None of the values below was calculated or measured; each is a machine-learned estimate of what the named method would yield. Some random noise has been added.

The ML-estimated HSE06 value of the binding energy for one Hf atom in an interstitial position and substitutional Ca on neighbouring sites in Ge (Fd-3m) (remark: all defects neutral) is 2.4 eV.
In the ML-estimated r2SCAN description of substitutional As at the boundary between Si(001) and a film of Gd (hcp) (remark: an idealized interface), the segregation energy (energy change on moving the dopant from inside the semiconductor to its most stable interface site) is -2.2 eV.
If ML-estimated r2SCAN is used for an interstitial S atom at the interface of LaGe on Si(111) (remark: an idealized interface), the resulting segregation energy per dopant atom is -5.09 eV.
ML-estimated HSE06 puts the sequential binding energy (energy with which the preformed neutral cluster holds one further neutral interstitial) for an extra B atom between lattice sites trapped by a vacancy decorated with four P on adjacent substitutional sites in Ge at about 3.09 eV.
Applied to CuZn(110) on baddeleyite-type HfO2(111) with C impurities at 1.2e15 cm⁻² trapped beneath the film (remark: not checked against measurements), ML-estimated r2SCAN gives the work of separation (relaxed, with the impurity staying on whichever surface gives the lower energy) as about 0.1 J/m².
Next is Bi(0001) on ruthenium diboride-type OsB2(110) with 3.0e14 Si atoms per square centimetre trapped beneath the film (remark: not checked against measurements), where ML-estimated r2SCAN puts the relaxed separation work at 0.64 J/m².
If ML-estimated r2SCAN+rVV10 is used for Ta(110) in contact with Ti2N(111) (anti-rutile structure) across an interface containing 11.7 F atoms per square nanometre (remark: this method has passed no lab check, and failed one on pairs that react), the resulting relaxed adhesion energy (work per area to split the interface, minimized over which surface keeps the impurity) is about 1.14 J/m2.
Estimated binding energy (neutral pair relative to its separate neutral parts, positive if bound) for SiGe, ordered as zinc blende (the real alloy is random) with Ru substituting for Si sitting right next to the Cr_Ge substitutional defect (ML-estimated HSE06): 1.3 eV.
As for the Sb(0001)-on-wurtzite-type GaN(11-20) interface carrying O at a coverage of 2.00 ML (remark: this method failed its lab check), the work of separation (relaxed, with the impurity staying on whichever surface gives the lower energy) with ML-estimated r2SCAN+rVV10 comes out at 0.41 J/m2.
The ML-estimated HSE06 pair binding strength (energy by which the neutral pair lies below its separate neutral constituents) for interstitial F adjacent to S at a site normally held by O in rutile TiO2 is about 1.4 eV.
Based on ML-estimated HSE06, the binding energy (separated minus paired, all defects neutral) for the nearest-neighbour configuration of one Ge atom in place of a host Sn atom and Hf on the Sn sublattice in litharge-type SnO is estimated at about -0.1 eV.
The interfacial work of separation (both surfaces relaxed, impurity retained by the one that binds it more strongly) obtained with ML-estimated r2SCAN+rVV10 for Ru(0001)/zircon-type YVO4(100) with a sheet density of 1.1e15 Si atoms per cm² between film and substrate (remark: this method failed a lab check: a work of adhesion's change between two substrates) is about 1.43 J/m².
When Os(0001) on TiO2(100) (rutile structure) with 11.8 atoms of S per square nanometre between them (remark: this method failed a lab check: a work of adhesion's change between two substrates) is treated with ML-estimated r2SCAN+rVV10, the film-substrate work of separation (including relaxation, with the impurity remaining on the surface where it is more stable) is 0.4 J/m².
The ML-estimated HSE06 association energy (energy released on pairing, with all species neutral) for a substitutional B atom and the Ru-on-Ge substitution side by side in germanium is -0.1 eV.
